amorphous Hf40Sn35Ga25 oxide | ML-DFT (r2SCAN) (remark: a learned potential made the glass) | static dielectric constant: 15
Zr5HgSr24O36 (P-3), (10-11)-oriented surface | ML-DFT (r2SCAN) | γ_surf: 0.9 J m-2
ZrY on top of HfO2 | ML-DFT (r2SCAN) (remark: a learned potential made the glass) | unrelaxed work of separation: 3.7 J m-2
Ta4Rh5As5 (I-4) | ML-DFT (r2SCAN) | hole mass: 1.8 m₀